Estimated by a model fitted to DFT

monoclinic hafnium(IV) oxide, silver–chromium defect pair (Ag_Hf–Cr_i)
functional: surrogate DFT-HSE06
Eb for (Ag_Hf–Cr_i)•• formed from Ag_Hf′ + Cr_i••• (> 0 is attractive): 2.32 eV

β-Si3N4 (P63/m), Ca on Si's site next to O on N's site
functional: ML-estimated DFT-HSE06
remark: shallow levels aren't counted
ε(0/+) − Ev: 0.64 eV

4H-SiC (P63mc), Ga on C's site next to Sc on Si's site
functional: ML-DFT-HSE06
Eb for (Ga_C–Sc_Si)′ formed from Ga_C× + Sc_Si′ (> 0 is attractive): 0.31 eV

theta-aluminum(III) oxide, calcium–manganese defect pair (Ca_Al–Mn_Al)
functional: ML-estimated DFT-HSE06
Eb for EF at the CBM (> 0 is attractive): -0.53 eV

anatase titanium(IV) oxide, Mn_i diffusion, singly positive
functional: estimated DFT-HSE06
migration barrier: 1.07 eV

ceria (ceric oxide), nitrogen–phosphorus defect pair (N_O–P_Ce)
functional: ML-DFT-HSE06
Eb for neutral defects (> 0 is attractive): 2.51 eV

h-BN (P63/mmc), La on B's site next to interstitial C
functional: estimated DFT-HSE06
Eb for (La_B–C_i)′′ formed from La_B× + C_i′′ (> 0 is attractive): 1.89 eV

bixbyite scandium sesquioxide, beryllium–germanium defect pair (Be_Sc–Ge_Sc)
functional: ML-DFT-HSE06
Eb for neutral defects (> 0 is attractive): 4.17 eV

bixbyite diindium trioxide, rhenium–hydrogen defect pair (Re_In–H_i)
functional: ML-estimated DFT-HSE06
remark: shallow levels aren't counted
ε(3+/4+) − Ev: 1.54 eV

alpha-tin(II) oxide, carbon–silicon defect pair (C_O–Si_Sn)
functional: surrogate DFT-HSE06
remark: shallow levels aren't counted
ε(0/4+) − Ev: 0.32 eV

zinc-blende AlAs (F-43m), B on Al's site next to Li on Al's site
functional: ML-estimated DFT-HSE06
Eb for (B_Al–Li_Al)′′ formed from B_Al× + Li_Al′′ (> 0 is attractive): 0.06 eV

alpha-quartz SiO2 (P3221), P on Si's site next to interstitial H
functional: estimated DFT-HSE06
Eb for (P_Si–H_i)•• formed from P_Si• + H_i• (> 0 is attractive): -1.18 eV